film of Pnma BaSi2O5 (100) on Pnma MoGe2 (100), fit 3
functional: ML-r2SCAN+rVV10
remark: this method failed a lab check
work of separation: 0.32 J m-2